Estimates for ideal, clean interfaces

{"formula": "Sr(111) on HfO2(−111) (baddeleyite structure)", "xc": "ML-estimated r2SCAN+rVV10", "remark": "this method failed a lab check: a work of adhesion's change between two substrates", "interface separation energy [J m⁻²]": 1.04}